Learned estimates of DFT results for materials that may not exist.

crystal, theory, remark, tensile modulus [GPa]
amorphous Zr39Cu29Y23B9, ML-DFT (r2SCAN), a learned potential made the glass; the modulus is about 15% above a fully relaxed glass's, 61
amorphous Nb79In21 oxide, ML-r2SCAN+rVV10, a learned potential made the glass, 72
"glassy Se-Ge-Te (18 at.% Ge and 18 at.% Te, balance Se)", ML-r2SCAN+rVV10, a learned potential made the glass, 15
amorphous Ni71Mo29, ML-DFT (r2SCAN), a learned potential made the glass; the modulus is about 15% above a fully relaxed glass's, 150
amorphous Ge43Sb14S27Te16, ML-r2SCAN+rVV10, a learned potential made the glass, 34
"glassy C-B-O-H (31 at.% B, 16 at.% O and 5 at.% H, balance C, density 2.655 g/cm³)", ML-r2SCAN+rVV10, a learned potential made the glass, 344
glassy zirconium sodium oxide (Na/(Zr+Na) = 0.43), ML-r2SCAN+rVV10, a learned potential made the glass, 85
"glassy HfYON (34.5 at.% Hf, 4.7 at.% Y, 30.4 at.% O and 30.4 at.% N)", ML-r2SCAN+rVV10, a learned potential made the glass, 157